Properties predicted by machine learning for materials that may not exist (not simulated directly).

| Crystal | Symmetry | System | Theory | Remark | Result |
|---|---|---|---|---|---|
| Sb | I4_1/amd, #141 | single aluminum impurity atom | ML-r²SCAN | - | heat of solution from its element 0.00 eV |
| Dy8Sn4Os7Ru | I-4, #82 | - | ML-r²SCAN | - | plasma frequency 1.58 eV |
| non-crystalline iron-aluminum-boron (72 at.% Fe, 13 at.% Al and 15 at.% B) | - | - | ML-r²SCAN | a learned potential made the glass; the modulus is about 15% above a fully relaxed glass's | Young's modulus 156 GPa |
| interface between Cd and a-ZrO2 | - | - | ML-r²SCAN | a learned potential made the glass | unrelaxed work of separation 0.42 J/m² |
| Si20.6B10.3Zn4.4Y1.5O63.2 glass | - | - | ML-r²SCAN+rVV10 | a learned potential made the glass | Young's modulus 51.8 GPa |
| Li2CoSiO4 | Pna21 | interstitial H | ML-DD-RSH-CAM | further charges may be stable | transition level above valence band (0/-1) 5.22 eV |
| SnP2 | Pbam, #55 | P vacancy | ML-DD-RSH-CAM | further charges may be stable | transition level above valence band (0/-1) 0.76 eV |
| Be4Co3Ag3P4 | R-3m, #166 | - | ML-r²SCAN | - | plasma frequency 3.17 eV |
| Li2TcI6 | P-31m | - | ML-DD-RSH-CAM | - | estimated band gap 2.13 eV |
| WMo2N6 | R-3m | - | ML-r²SCAN | - | shear modulus 190 GPa |
| Al17.9Si14.3Ta3.6O64.3 glass | - | - | an ML model of a learned potential | - | density 3.08 g/cm³ |
| V3TaAl2 | P-3m1, #164 | (11-20) surface | an ML model of the study of adsorption in HSE06 (starting from r²SCAN's structures) | - | adsorption energy of Cl by HSE06 -2.37 eV |
| Sn26.5Mg7.7Zn2.6O63.2 glass | - | - | ML-r²SCAN+rVV10 | a learned potential made the glass | Young's modulus 128 GPa |
| BL PuCl3 | - | - | ML-r²SCAN+rVV10 | this method failed a lab check | work of separation 0.271 J/m² |
| FeSb2As3Ru6 | P-3 | - | ML-r²SCAN | - | bulk modulus 183 GPa |
| KMn3AlO8 | R-3m, #166 | - | ML-HSE06 | - | formation energy -2.05 eV/atom |
| hexagonal GaN(11-20)/CsF(100) junction | - | - | ML-r²SCAN+rVV10 | this method failed a lab check | work of separation 0.86 J/m² |
| spinel MgCo2O4 | - | neutral O vacancy, O-rich limit | ML-r²SCAN+U | - | formation energy 4.74 eV |
| Al3Cu3AgTe12Au6 | Pmn2_1, #31 | - | ML-r²SCAN | - | bulk modulus 57 GPa |
| Sr2PtSnO6 | P-1, #2 | - | ML-r²SCANh | without LO-TO splitting | highest zone-center phonon 756 cm-1 |
| Ga3Rh5O12 | Pnma, #62 | (100) surface | ML-RPBE | - | adsorption energy of H by RPBE -0.48 eV |
| Ta3Al2C(110)/cubic LaAlO3(110) stack | - | - | ML-r²SCAN+rVV10 with HSE06 band edges | this method failed a lab check | electron barrier 0.67 eV |
| germanium-antimony-tellurium-selenium glass (34 at.% Ge, 33 at.% Sb, 14 at.% Te and 19 at.% Se) | - | - | ML-r²SCAN+rVV10 | a learned potential made the glass | density 5.50 g/cm³ |
| Rb2Ag4Rh3Au3 | I4/mmm, #139 | - | ML-r²SCAN | - | bulk modulus 61 GPa |